Output of a DFT surrogate for real and hypothetical materials (not calculations)

Within ML-DFT-r2SCAN, glassy 75Ta2O5·25P2O5 (remark: a learned potential made the glass) is found to have a static dielectric constant of 14.3. Within ML-DFT-r2SCAN, glassy 52HfO2·48ZnO (remark: a learned potential made the glass) is found to have a static dielectric constant of 17.2.